Estimated by a model fitted to DFT

When F substituting for N paired with Ti at a B site in h-BN is calculated with ML-predicted HSE06 (remark: shallow levels aren't counted), the position of the +3/+2 level above the VBM is 0.67 eV.
We ran surrogate HSE06 on Na on Al's site next to P on Al's site in sapphire (Al2O3) (remark: shallow levels aren't counted) and found that its +2/+1 ionization level above the VBM is 0.6 eV.
We ran ML-HSE06 on a Cu_i interstitial paired with interstitial N in SiGe, ordered as zinc blende (the real alloy is random) (remark: shallow levels aren't counted) and found that its (+1/0) level measured from the valence band maximum is 0.06 eV.
When the V_C defect as a nearest neighbour of a single Pd atom replacing Si in 4H-SiC is calculated with estimated HSE06 (remark: shallow levels aren't counted), the transition level above valence band (-1/-2) is 2.5 eV.
When S at a Si site paired with a Cr_i interstitial in silicon is calculated with ML-estimated HSE06 (remark: shallow levels aren't counted), the +1/0 level, VBM-referenced is 0.97 eV.
When a nearest-neighbor pair of a Ga atom at an interstitial site and interstitial Co in wurtzite GaN is calculated with surrogate HSE06 (remark: shallow levels aren't counted), the transition level above valence band (+2/+1) is 2.85 eV.
When the nearest-neighbour configuration of the Mn_i defect and Mn at an interstitial site in rutile TiO2 is calculated with estimated HSE06 (remark: shallow levels aren't counted), the ε(+7/+6) above the valence band maximum is 0.7 eV.
When substitutional lanthanum on the aluminum sublattice paired with an extra, interstitial aluminum atom in wurtzite AlN is calculated with ML-estimated HSE06 (remark: shallow levels aren't counted), the +1/0 level relative to the VBM is 4.99 eV.
When the Cu_i-Li_i pair in zinc-blende GaAs is calculated with ML-HSE06 (remark: shallow levels aren't counted), the thermodynamic +2/0 level above the valence band is 0.96 eV.
When Hf on O's site next to W on Hf's site in m-HfO2 is calculated with ML-HSE06 (remark: shallow levels aren't counted), the -2/-3 thermodynamic level (from VBM) is 5.45 eV.
We ran ML-predicted HSE06 on a nearest-neighbor pair of substitutional Ta on the Ce sublattice and As substituting for O in ceria (CeO2) (Fm-3m) (remark: shallow levels aren't counted) and found that its energy of the -1/-2 transition above the valence band top is 3.52 eV.
When the Be_Si substitutional defect as a nearest neighbour of Be on the Si sublattice in beta-Si3N4 is calculated with estimated HSE06 (remark: shallow levels aren't counted), the -3/-4 ionization level above the VBM is 3.01 eV.
We ran estimated HSE06 on the In_Zn substitutional defect with the As-on-O substitution as its nearest neighbour in B4 ZnO (remark: shallow levels aren't counted) and found that its transition level above valence band (+2/+1) is 0.38 eV.
We ran ML-HSE06 on a complex of a vacancy on the Mg site and the O vacancy in rock-salt MgO (remark: shallow levels aren't counted) and found that its thermodynamic 0/-1 level above the valence band is 3.79 eV.
We ran estimated HSE06 on the first-neighbour pair formed by C occupying one O site and Br occupying one O site in HfZrO4 (Pc) (an ordered alloy) (remark: shallow levels aren't counted) and found that its +1/-1 charge-state transition energy above the VBM is 3.08 eV.
We ran ML-estimated HSE06 on W in place of one Ga atom next to a V_O vacancy in monoclinic Ga2O3 (remark: shallow levels aren't counted) and found that its energy of the +5/+4 transition above the valence band top is 1.14 eV.
When Fe on Ga's site next to interstitial H in InGaZnO4 (P2/m) (an ordered alloy) is calculated with surrogate HSE06 (remark: shallow levels aren't counted), the transition level above valence band (+1/0) is 2.05 eV.
When Fe at an interstitial site next to interstitial H in C (Fd-3m) is calculated with ML-estimated HSE06 (remark: shallow levels aren't counted), the transition level above valence band (+1/0) is 2.99 eV.
We ran ML-HSE06 on W on Be's site next to interstitial N in wurtzite BeO (P63mc) (remark: shallow levels aren't counted) and found that its transition level above valence band (0/-1) is 6.58 eV.
When one N atom in an interstitial position with Ta on the Zr sublattice as its nearest neighbour in baddeleyite (ZrO2) is calculated with surrogate HSE06 (remark: shallow levels aren't counted), the thermodynamic charge transition level (+2/0) from the valence band is 2.29 eV.
When substitutional gallium on the tin sublattice beside substitutional iron on the tin sublattice in rutile SnO2 (P42/mnm) is calculated with ML-estimated HSE06 (remark: shallow levels aren't counted), the transition level above valence band (0/-1) is 1.49 eV.
When a nearest-neighbor pair of yttrium in place of one silicon atom and a Be_Si substitution in alpha-quartz SiO2 (P3221) is calculated with ML-estimated HSE06 (remark: shallow levels aren't counted), the ε(-1/-2) referenced to the valence band edge is 3.73 eV.
We ran ML-predicted HSE06 on the N_O-Ni_In complex in bixbyite In2O3 (Ia-3) (remark: shallow levels aren't counted) and found that its transition level above valence band (+1/-1) is 2.31 eV.
We ran ML-estimated HSE06 on C occupying one O site immediately neighbouring the Ge_Ti substitutional defect in antiferrodistortive SrTiO3 (remark: shallow levels aren't counted) and found that its transition level above valence band (+4/0) is 2.67 eV.
When a vacant N site paired with a single K atom replacing Si at nearest-neighbour distance in Si2N2O (Cmc21) is calculated with surrogate HSE06 (remark: shallow levels aren't counted), the E(0/-1) − E_VBM is 2.28 eV.
We ran ML-HSE06 on B substituting for Ca paired with an extra Cu atom between lattice sites at nearest-neighbour distance in fluorite CaF2 (remark: shallow levels aren't counted) and found that its (+2/0) level measured from the valence band maximum is 6.48 eV.
When Ga replacing a Zr atom paired with a H interstitial in ZrSiO4 (I41/amd) is calculated with estimated HSE06 (remark: shallow levels aren't counted), the transition level above valence band (0/-2) is 5.21 eV.
When the Ca-on-Ge substitution paired with P substituting for O at nearest-neighbour distance in rutile GeO2 (P42/mnm) is calculated with ML-HSE06 (remark: shallow levels aren't counted), the ε(+3/+1) referenced to the valence band edge is 1.84 eV.
When a complex of a Ca_Y substitution and K substituting for Y in bixbyite Y2O3 is calculated with surrogate HSE06 (remark: shallow levels aren't counted), the transition level above valence band (+1/0) is 0.41 eV.
When an extra, interstitial Ni atom beside a Se vacancy in bulk 2H-WSe2 is calculated with ML-predicted HSE06 (remark: shallow levels aren't counted), the thermodynamic 0/-1 level above the valence band is 1.13 eV.
We ran surrogate HSE06 on Cl on the O sublattice in the first coordination shell of an interstitial Fe atom in hafnon, HfSiO4 (remark: shallow levels aren't counted) and found that its transition level above valence band (+1/-1) is 5.8 eV.
When C substituting for O and Se substituting for O on neighbouring sites in hexagonal La2O3 (P-3m1) is calculated with ML-predicted HSE06 (remark: shallow levels aren't counted), the thermodynamic charge transition level (+4/+2) from the valence band is 2.77 eV.